Surrogate-model predictions

Compound  Method  Remark  Work of separation W_sep [J/m2]
rhombohedral Ti2O3 (0001)/cubic LuMg (100)  ML-predicted r2SCAN+rVV10  -  2.54
orthorhombic ScSi (010)/trigonal Ag2F (10-10)  ML-predicted r2SCAN+rVV10  -  2.65
Fm-3m Cu(110) on Fddd Sc2Te3(001)  ML-predicted r2SCAN+rVV10  this method failed a lab check: work of separation  1.21
I4/mcm Ni2B(101) on Fm-3m YP(100)  ML-predicted r2SCAN+rVV10  -  2.55
hexagonal Cd (0001)/hexagonal BeO (0001)B  ML-predicted r2SCAN+rVV10  this method failed a lab check: work of separation  0.62
orthorhombic Nb2C (100)/tetragonal TeO2 (100)  ML-predicted r2SCAN+rVV10  this method failed a lab check: work of separation  4.04
Fm-3m Ca(111) on Fm-3m LaMg3(111)  ML-predicted r2SCAN+rVV10  -  1.29
cubic RuAl (111)/hexagonal MnAs (10-11)  ML-predicted r2SCAN+rVV10  -  3.52